Calculated results with some random noise added

monoclinic hafnium oxide, migration of the Cu interstitial, singly positive / approximate HSE / E_m in the (1 0 0) plane 1.99 eV